At the ML-r2SCAN meta-GGA level, a CuHgZn<sub>14</sub>(10-10) slab (P-6m2, hexagonal) shows an electron work function of 4.29 eV.
According to ML-r2SCAN+rVV10 with HSE06 band edges, the HfGeO<sub>4</sub>(001)/Bi(0001) interface has an n-SBH of 1.75 eV.
At the ML-r2SCAN+rVV10 level, C<sub>10</sub>H<sub>6</sub>CsVO<sub>2</sub> (C2/c, monoclinic) shows a predicted bandgap of 2.29 eV.
At the ML-r2SCAN+rVV10 level, amorphous AlSiGeTaO<sub>x</sub> (Al:Si:Ge:Ta = 53:30:10:7) (remark: a learned potential made the glass) shows a modulus of elasticity in tension of 100 GPa.
At the ML-r2SCAN meta-GGA level, SrAlSnN3 (P21) (remark: without LO-TO splitting) shows a top zone-centre optical mode of 767 cm⁻¹.
According to ML-r2SCAN meta-GGA, the HfSi<sub>2</sub>/InGaP<sub>2</sub>(110) interface has a specific interface energy γ<sub>i</sub> of 0.43 J/m^2.
According to ML-r2SCAN+rVV10 with HSE06 band edges, rhombohedral SrZrN<sub>2</sub>(10-14) contacted by orthorhombic PtGe<sub>2</sub>(101) (remark: this method failed a lab check) has an n-SBH of -0.04 eV.
At the ML-r2SCAN+rVV10 level, sodium pentafluorotellurate(IV) (Pnma, orthorhombic) shows an E<sub>f</sub> of -2.56 eV per atom.